Machine-learning estimates for materials that may not exist (not simulated directly)

Q: What does ML-HSE give for Cs2(N3)Br [P4/mbm]?
A: The predicted band gap is 5.23 eV.

Q: What does ML-HSE06+D3 give for Yb3As2P [Cmc21]?
A: The predicted band gap is 0.00 eV.

Q: What does ML-HSE06+D3 give for oxygen [C2/c]?
A: The predicted band gap is 4.49 eV.

Task: estimate the ML-HSE result for LiCd2Al5S10 [C2].
Answer: predicted band gap 3.89 eV